compound, symmetry, case, functional, remark, result
amorphous Sc0.5Si0.5O1.5N0.17 on Si, -, -, ML-r2SCAN with hybrid band edges, a learned potential made the glass; this method failed a lab check, conduction band offset (Sc0.5Si0.5O1.5N0.17 relative to Si) 1.94 eV
Nd4Sc3Nb10Ge, No. 166, -, ML-r2SCAN meta-GGA, -, enthalpy of formation 0.00 eV/atom
Rb3DyV2O8, No. 164, -, ML-r2SCAN meta-GGA, -, electron effective mass m* 1.63 m₀
Hf, P6/mmm, dilute Mn solute, ML-r2SCAN meta-GGA, -, solution enthalpy referenced to the pure solute element 0.48 eV
Sr(111) on ScN(001) (rock salt structure), -, -, ML-r2SCAN+rVV10 with HSE06 band edges, -, E_c − E_F at the interface -0.50 eV
Ca4FeTaO8, No. 65, -, ML-r2SCAN+U, -, electron effective mass m* 6.4 m₀
Zr8Ag, No. 139, (001) surface plane, ML-r2SCAN meta-GGA, -, E_surf 1.54 J/m²
"β-Al1.25In0.25Ga0.5O3/β-(Al0.75Ga0.25)2O3 heterojunction, strained to β-Al0.75In0.5Ga0.75O3 (010)", -, -, an ML model of a dielectric-dependent hybrid + spin-orbit coupling, this method failed a lab check, valence band offset E_v(β-Al1.25In0.25Ga0.5O3) − E_v(β-Al1.5Ga0.5O3) -0.01 eV
SrIn2P2 (0001) [P63/mmc]/BaO (100) [Fm-3m] heterojunction, -, -, ML-r2SCAN+rVV10 with HSE06 band edges, -, valence band offset E_v(SrIn2P2) − E_v(BaO) 2.06 eV
InGaS3, No. 36, substitutional F on the S site, ML-r2SCAN+rVV10 with HSE06 band edges, further charges may be stable, (-/0) charge transition level above the VBM 2.37 eV
Al0.0625Ga0.9375As0.5Sb0.5/In0.8125Al0.1875As on InP(001), -, -, ML-HSE06 + spin-orbit coupling, this method failed a lab check, conduction band offset E_c(In0.8125Al0.1875As) − E_c(Al0.0625Ga0.9375As0.5Sb0.5) -0.43 eV
HfRh in contact with c-BN (110), -, -, ML-r2SCAN meta-GGA, -, γ_int 2.74 J/m²